# Surrogate-model predictions for known or invented materials (not first-principles results)

(221) NiLu surface [Pm-3m]
functional: ML-r2SCAN+rVV10
work function: 3.33 eV

TiNb6Ga [Amm2], (111) surface
functional: ML-r2SCAN
work function: 3.88 eV

(210) Al5Y4Si2 surface [P2/m]
functional: ML-r2SCAN
work function: 3.80 eV

Co2GeTe5 [Pnma], (101) surface
functional: ML-r2SCAN
work function: 4.81 eV

(100) Ga8Ir3Tm3 surface [Immm]
functional: ML-r2SCAN
work function: 4.26 eV

(111) CuSb2N4 surface [Fd-3m]
functional: ML-r2SCAN
work function: 5.16 eV

(105) Ti2InN2 surface [Immm]
functional: ML-r2SCAN
work function: 3.50 eV

HoTe2 [P4/nmm], (001) surface
functional: ML-r2SCAN+rVV10
work function: 5.09 eV